Calculated results with some random noise added

Crystal & Symmetry & Case & Functional & Remark & Result \\
\hline
monoclinic HfO2 & P21/c & single C atom replacing O next to one Ta atom in place of a host Hf atom & approximate HSE06 & - & transition level below conduction band (+3/+2) 3.05 eV \\
silicon & - & Au at a Si site paired with Ga substituting for Si & approximate HSE06 & - & binding energy (positive if they attract) (Au_Si(+1) + Ga_Si(-1) → Au_Si–Ga_Si(0)) 1.44 eV \\
4H-SiC & - & Ga replacing a Si atom beside Ga in place of one Si atom & approximate HSE06 & - & (-1/-2) level measured from the valence band maximum 1.22 eV \\
monoclinic Ga2O3 & - & S-on-O substitution as a nearest neighbour of one Al atom in place of a host Ga atom & approximate HSE06 & Al_Ga–S_O(+6) can rearrange into a lower defect; Al_Ga–S_O(+6) may not be converged; the host may rearrange around Al_Ga–S_O(+4); the host may rearrange around Al_Ga–S_O(+6) & transition level below conduction band (+6/+4) 3.58 eV \\